B₃O₂F₅ in #71
functional: ML-r2SCAN+U
density of states effective mass of holes: 9.7 mₑ

YSi₃N₅ in #19
functional: ML-r2SCAN meta-GGA
density of states effective mass of holes: 6.3 mₑ